crystal; symmetry; system; functional; remark; result
monolayer SnS on NbSe2; -; -; ML-r2SCAN+rVV10 with HSE06 band edges; this method failed a lab check; electron barrier 1.9 eV
TcNi₆Fe; Fm3̄m; -; ML-r²SCAN; -; formation energy 0.0 eV/atom
Pt9Ag17As; R3m; (10-11) surface; ML-r²SCAN; -; surface energy 1.1 J/m2
Al₃LaCaO₇; Cmm2; -; ML-r2SCANh; -; electronic permittivity 3.0
La3ZrPd4; P4/mmm; -; ML-r²SCAN; -; plasma frequency 4.4 eV
TiRhCuGa; F-43m; -; ML-r²SCAN; -; predicted band gap 0.0 eV
1L PtS₂/Ca₂N interface; -; -; ML-r2SCAN+rVV10 with HSE06 band edges; this method failed a lab check; electron barrier 0.9 eV
non-crystalline (Ta₂O₅)₀.₉₂₃(SiO₂)₀.₀₇₇; -; -; ML-r2SCAN+rVV10; a learned potential made the glass; density 7.3 g/cm³
EuSi₂/SiGe(100); -; -; ML-r2SCAN with HSE06 band edges; this method failed a lab check; electron barrier 0.7 eV
Ta alloyed with Mn (T = 500 K); -; -; ML-r²SCAN; -; free energy of segregation to grain boundaries -0.7 eV
Sr4AgAuO6; Cmcm; Au vacancy, in the growth that favours it most; ML-r2SCAN with HSE06 band edges; further charges may be stable; formation energy with Fermi level in mid gap 2.3 eV
CuSn2BP4; I-42m; -; ML-HSE06+D3; -; electronic permittivity 12
amorphous Hf64La18Si14Al4 oxynitride with 50% N; -; -; ML-r2SCAN with HSE06's shift; "a learned potential made the glass; this method failed a lab check"; predicted Tauc gap 3.4 eV
Mg₂₃PbN₁₆; Amm2; -; ML-DD-r2SCANH with spin-orbit coupling; -; predicted band gap 1.9 eV
RbTi₂Hf₃N₆; C2/m; -; ML-r²SCAN; -; predicted band gap 0.0 eV
YB2 on H-terminated diamond(110); -; -; ML-r²SCAN; -; interface energy 0.9 J/m²
Y2BiTi2N5; Cmcm; -; ML-r²SCAN; -; predicted band gap 0.0 eV
film of NdCd(110) on cubic TaN(100); -; -; ML-r2SCAN+rVV10; this method failed a lab check; work of separation 2.1 J/m²
VLiK₂O₄; P2₁2₁2₁; -; ML-r²SCAN; -; formation energy -2.4 eV/atom
ZnCu₂GeTe₃S; Cm; H interstitial (Hᵢ); an ML model of the study of a defect (r2SCAN+rVV10, against HSE06's band edges); further charges may be stable; defect's formation energy in mid-gap, under the growth that favours it 1.7 eV
SrTa deposited on a-Al₂O₃; -; -; ML-r²SCAN; a learned potential made the glass; unrelaxed work of separation 2.3 J/m²
film of Ir₃Si(001) on CaIn₂P₂(0001); -; -; ML-r2SCAN+rVV10; this method failed a lab check; work of separation 3.2 J/m²
amorphous Sb33Te49Se18; -; -; ML-r2SCAN+rVV10; a learned potential made the glass; density 5.7 g/cm³
C₁₅H₁₀N₂OS; P1̄; -; ML-r2SCAN+rVV10; -; predicted band gap 2.3 eV
InEr₃O; Pm3̄m; -; ML-r²SCAN; -; resistivity at 300 K 30 μΩ cm
Mn₁₀O₁₁; P1̄; neutral vacancy on the O sublattice (V_O), O-rich conditions; ML-r2SCAN+U; -; formation energy 4.0 eV
Pd₁₄TaMg; P4/mmm; -; ML-r²SCAN; -; predicted band gap 0.0 eV
monolayer Bi2Se3 on Al(111); -; -; ML-r2SCAN+rVV10 with HSE06 band edges; this method failed a lab check; electron barrier -0.9 eV
Pt alloyed with C (T = 600 K); -; -; ML-r²SCAN; -; free energy of segregation to grain boundaries -0.4 eV
Cd in Cu at 900 K; -; -; ML-r²SCAN; -; free energy of segregation to grain boundaries -0.5 eV
Sc₅Sn₃/O-terminated diamond(111); -; -; ML-r²SCAN; -; interface energy -6.3 J/m²
Pd₄Te₃Se₂; C2/m; -; ML-r²SCAN; -; plasma frequency 3.8 eV